Estimates from a network trained on simulations for real and hypothetical materials.

ML-r2SCAN+U run on ZnCoTeO₆ (P-31c) finished: cell volume per atom = 10.5 A^3/atom
ML-r²SCAN run on Co2Fe3Se13 (P21/m) finished: cell volume per atom = 18.9 A^3/atom
ML-r2SCAN+rVV10 run on CaY₂Lu₂CoSe₂ (Cmcm) finished: cell volume per atom = 24.3 A^3/atom
ML-r²SCAN run on Y₉S₂N₅ (I4mm) finished: cell volume per atom = 18.3 A^3/atom
ML-r²SCAN run on KTbPu₂RhS₆ (C2) finished: cell volume per atom = 24.3 A^3/atom
ML-r2SCAN+rVV10 run on Al₂SnP₂ (I4₁md) finished: cell volume per atom = 22.6 A^3/atom
ML-r²SCAN run on Y₃PtSe₂ (Immm) finished: cell volume per atom = 24.4 A^3/atom
ML-r²SCAN run on Fe₃Sn₇Sb₁₉Rh₂ (Pm-3n) finished: cell volume per atom = 26.3 A^3/atom
ML-rev-vdW-DF2 run on K₄Cu₃Bi(CO₃)₄SF₃ (Pmm2) finished: cell volume per atom = 14.2 A^3/atom
ML-r²SCAN run on Li₈MgPt (R-3m) finished: cell volume per atom = 18.2 A^3/atom
ML-r2SCAN+rVV10 run on La₃B₅O₈I₄Cl₄ (Cmm2) finished: cell volume per atom = 23.2 A^3/atom
ML-r²SCAN run on LaAlSi₃Mo₃ (I4mm) finished: cell volume per atom = 17.2 A^3/atom
ML-r²SCAN run on Ca₂ZnAs₂ (P4) finished: cell volume per atom = 23.6 A^3/atom
ML-r²SCAN run on LaBiO₂Se (Amm2) finished: cell volume per atom = 20.0 A^3/atom
ML-r2SCAN+rVV10 run on AuIn₅Se₈ (F-43m) finished: cell volume per atom = 25.9 A^3/atom
ML-HSE06 run on BaIrAgH6 (F-43m) finished: cell volume per atom = 12.6 A^3/atom